README: all listed values are machine-learned estimates of what the stated method would give and should not be cited as calculations or measurements. Some random noise has been added.

Density functional theory with surrogate HSE06 puts the E_bind (> 0 is attractive) for neutral defects for an iron–antimony defect pair (Feᵢ–Sb_Si) in zinc-blende Si₀.₅Ge₀.₅ (atomically ordered alloy) at 0.2 eV.
Within surrogate r2SCAN, the segregation energy (negative when the best interface site is more stable than a site inside the semiconductor) for the Fe_i defect sitting between the WSi₂ film and the Ge (001) surface (remark: an idealized interface) comes to -3.8 eV.
In surrogate r2SCAN+rVV10, the impurity-modified work of separation associated with an interface holding 0.44 ML of carbon between Nb (110) and orthorhombic perovskite-type LaScO₃ (010) (remark: this method failed a lab check: a work of adhesion's change between two substrates) is about 2.2 J/m².
For the Pt (111)/rock salt-type VN (001) junction incorporating a sheet density of 4.3e14 nitrogen atoms per cm² (remark: this method has passed no lab check, and failed one on pairs that react), we find the surrogate r2SCAN+rVV10 work of separation (relaxed, with the impurity staying on whichever surface gives the lower energy) to be 2.01 J/m².
With the surrogate HSE06 functional, the binding energy of the added interstitial for the vacancy-centred B2V cluster in diamond-cubic Ge (Fd-3m) with the Ta_i defect attached (remark: all defects neutral) works out to about 4.9 eV.
Within surrogate r2SCAN, the bulk-to-interface segregation energy for substitutional gallium on the Si site at the Si (001) face beneath a layer of YCu₅ (remark: an idealized interface) comes to about -1.2 eV.
The value we adopt for the surrogate HSE06 pairing energy (isolated neutral defects minus neutral pair, positive if bound) of chromium occupying one W site and an adsorbed fluorine atom in adjacent positions in the single-layer WS₂ lattice is 1.2 eV.
